Surrogate-model predictions

Sr(111) on HfO2(−111) (baddeleyite structure) / ML-predicted r2SCAN+rVV10 (remark: this method failed a lab check: a work of adhesion's change between two substrates) / interfacial work of separation 1.04 J/m²
Ba (110) on B-terminated ReB2 (0001) / ML-predicted r2SCAN+rVV10 (remark: this method has passed no lab check, and failed one on pairs that react) / interfacial work of separation 2.35 J/m²
Cmcm ZrSi(111) on P63/mmc WSe2(0001) / ML-predicted r2SCAN+rVV10 (remark: this method failed a lab check: work of separation) / interfacial work of separation 0.47 J/m²
TiTc (111) (Pm-3m) grown on LiGa (111) (Fd-3m) / ML-predicted r2SCAN+rVV10 / interfacial work of separation 3.25 J/m²
P-43n Ag3PO4(100) on Fm-3m RbI(100) / ML-predicted r2SCAN+rVV10 / interfacial work of separation 0.55 J/m²
P4/mmm TiAlN2(001) [rock salt (100)] on R-3m Ba2NF(10-14) / ML-predicted r2SCAN+rVV10 (remark: this method failed a lab check: work of separation) / interfacial work of separation 1.61 J/m²
HfB2 (0001) (P6/mmm) grown on LaGa2 (10-11) (P6/mmm) / ML-predicted r2SCAN+rVV10 / interfacial work of separation 3.24 J/m²
Na3P (0001) (P63/mmc) grown on Sr4As2O (101) (I4/mmm) / ML-predicted r2SCAN+rVV10 / interfacial work of separation 0.82 J/m²
Imma Zn2SnO4(001) [spinel (100)] on I-4 Cu2ZnGeTe4(100) / ML-predicted r2SCAN+rVV10 / interfacial work of separation 0.52 J/m²
MoO2 (001) (P42/mnm) grown on GeTe (111) (Fm-3m) / ML-predicted r2SCAN+rVV10 (remark: this method failed a lab check: work of separation) / interfacial work of separation 1.03 J/m²
HgIn (10-14) (R-3m) grown on NiAs (10-10) (P63/mmc) / ML-predicted r2SCAN+rVV10 / interfacial work of separation 1.52 J/m²
Pm-3m LuPd(110) on Im-3m Na(110) / ML-predicted r2SCAN+rVV10 / interfacial work of separation 0.99 J/m²
V (110) (Im-3m) grown on Bi2Al4O9 (100) (Pbam) / ML-predicted r2SCAN+rVV10 (remark: this method failed a lab check: work of separation) / interfacial work of separation 0.49 J/m²
Nb2Se3 (10-1) (P21/m) grown on HgIn (01-12) (R-3m) / ML-predicted r2SCAN+rVV10 / interfacial work of separation 0.64 J/m²
YIr2 (111) (Fd-3m) grown on NiCl2 (0001) (R-3m) / ML-predicted r2SCAN+rVV10 (remark: this method failed a lab check: work of separation) / interfacial work of separation 0.78 J/m²
C (111) (Fd-3m) grown on Ge4As2Te7 (0001) (R-3m) / ML-predicted r2SCAN+rVV10 / interfacial work of separation 0.76 J/m²
Na (100) (Im-3m) grown on V3Sn (110) (Pm-3n) / ML-predicted r2SCAN+rVV10 / interfacial work of separation 1.29 J/m²
Ta (110) (Im-3m) grown on Cu3TaS4 (110) (P-43m) / ML-predicted r2SCAN+rVV10 (remark: this method failed a lab check: work of separation) / interfacial work of separation 2.47 J/m²
Pt (111) on BaSO4 (100) / ML-predicted r2SCAN+rVV10 (remark: this method failed a lab check: a work of adhesion's change between two substrates) / interfacial work of separation 0.52 J/m²
MoSi2 (001) (I4/mmm) grown on ZrAl3 (101) (I4/mmm) / ML-predicted r2SCAN+rVV10 / interfacial work of separation 3.08 J/m²
Au (110) (Fm-3m) grown on Ac2O3 (01-11) (P-3m1) / ML-predicted r2SCAN+rVV10 (remark: this method failed a lab check: work of separation) / interfacial work of separation 1.37 J/m²
TaN (10-11) (P-6m2) grown on Na (100) (Im-3m) / ML-predicted r2SCAN+rVV10 / interfacial work of separation 1.22 J/m²
R-3m As(0001) on Pm-3n V3Si(111) / ML-predicted r2SCAN+rVV10 / interfacial work of separation 3.35 J/m²
BaSnO3 (100) (Pm-3m) grown on Ag3PO4 (100) (P-43n) / ML-predicted r2SCAN+rVV10 / interfacial work of separation 1.71 J/m²
AuSn (10-11) (P63/mmc) grown on PtS (101) (P42/mmc) / ML-predicted r2SCAN+rVV10 (remark: this method failed a lab check: work of separation) / interfacial work of separation 1.46 J/m²
FePt (100) (P4/mmm) grown on Li (110) (Im-3m) / ML-predicted r2SCAN+rVV10 / interfacial work of separation 3.37 J/m²
Im-3m V(110) on I4/mcm Nb5Ge3(110) / ML-predicted r2SCAN+rVV10 / interfacial work of separation 4.64 J/m²
TiSi (001) (Pnma) grown on ScAlN2 (010) (Pmc21) [wurtzite (10-10)] / ML-predicted r2SCAN+rVV10 (remark: this method failed a lab check: work of separation) / interfacial work of separation 1.95 J/m²
IrGe (011) (Pnma) grown on ScGe2 (001) (Cmcm) / ML-predicted r2SCAN+rVV10 / interfacial work of separation 2.34 J/m²
TaB (010) (Cmcm) grown on GeO2 (101) (P42/mnm) / ML-predicted r2SCAN+rVV10 (remark: this method failed a lab check: work of separation) / interfacial work of separation 4.31 J/m²
P213 RuGe(100) on P42/mnm MgSb2O6(100) / ML-predicted r2SCAN+rVV10 / interfacial work of separation 1.63 J/m²
K (100) (Im-3m) grown on CaAg (001) (Cmcm) / ML-predicted r2SCAN+rVV10 / interfacial work of separation 0.59 J/m²